Estimates, from a fitted model

For each compound: ML-estimated elastic constant C11 [GPa]; ML-estimated coefficient of linear thermal expansion [ppm/°C]; ML-estimated mean atomic volume [Å³]; ML-estimated volume modulus [GPa]; ML-estimated formation enthalpy per atom [eV atom⁻¹]
BaI0.9Br0.1F 58 26.8 28.5 36.3 -3.22
Ce2Co5Cu5 166 13.1 14.38 116 -0.13
Zr0.88Y0.12O1.909 363 9.0 11.71 182 -3.79
cubic Zn0.74Fe0.18Ca0.08Al1.96Gd0.04O4 (No. 227) 294 6.5 9.61 210 -3.07
La0.08Co0.92 202 10.5 13.03 140 -0.05
tetragonal CaIF (No. 129) 66 25.5 24.8 24.2 -3.03
gallium(I) chloride (GaCl) 31.9 26.6 25.6 17.6 -0.92
Al3BF12 91 19.3 11.27 39.8 -3.74